Estimates, from a fitted model

# ML-estimated lattice parameter [nm]; ML-estimated formation enthalpy [eV per atom]; ML-estimated volume per atom [Å^3]
Ba0.8Sr1.2Eu3Mn2Cu2O12 (No. 139): 0.4252 -2.55 12.24
Fe1.04Ni1.96P (No. 82): 0.935 -0.46 11.20
Ir0.45Ru0.55 (Fm-3m): 0.2962 -0.02 13.79
Bi1.95As0.05Se3 (R-3m): 0.4095 -0.28 28.2
Ni6W6N (No. 227): 0.987 -0.11 12.34
CoFeMgGa (No. 216): 0.656 -0.17 13.55
CsPd13 (Fm-3c): 0.815 -0.03 16.38
Zn2Co12Se7 (No. 174): 0.866 -0.28 14.55
SrNiAu3 (No. 107): 0.5263 -0.37 19.43
Pr2Ti2O7 (No. 227): 0.972 -3.62 12.42
Te0.9O0.1 (No. 154): 0.5366 -0.14 31.7
Na13TeO6 (No. 226): 0.754 -1.42 17.44
InCd3N (No. 221): 0.4572 0.19 19.00
Tm4CdCo (No. 216): 1.361 -0.30 24.5
RbSe7 (No. 166): 0.988 -0.29 29.7
Sr0.8Zr0.475Ti0.525Pb0.2O3 (No. 221): 0.4180 -3.34 12.93
K2Nb6PbCl18 (No. 148): 0.945 -1.60 24.1
TbV3B4O12 (R32): 0.816 -2.84 9.72
Cu0.28Co2.72O4 (No. 227): 0.867 -1.26 9.41
Pd0.93Ir0.07 (No. 225): 0.5990 0.04 14.73
La2Hf2O5S2 (No. 139): 0.4143 -3.48 17.22
LiSb (No. 123): 0.3773 -0.45 22.3
Sc3Se2F4 (I4/mmm): 0.3999 -3.31 16.81
NbCrAuS4 (No. 227): 0.694 -0.82 18.63
FeCoSn3Rh (No. 221): 0.5836 -0.23 17.01
Sc2Pt2Sn (No. 127): 0.756 -1.12 18.64
F6FeGaNa (No. 136): 0.6272 -2.82 12.44
YbFeCo (No. 189): 0.677 -0.16 15.96
Lu0.95Ni0.05H1.96N0.02 (No. 225): 0.6283 -0.70 10.53
CeGeNb (No. 139): 0.4157 -0.65 22.5
EuCo3S4 (No. 200): 0.665 -0.96 17.05
Mo3Os0.18Ru0.82 (No. 223): 0.5037 0.01 15.18